monolayer MoSSe (Se side down) on Au(110) / ML-r2SCAN+rVV10 with HSE06 band edges (remark: this method failed a lab check) / n-type Schottky barrier height: 0.74 eV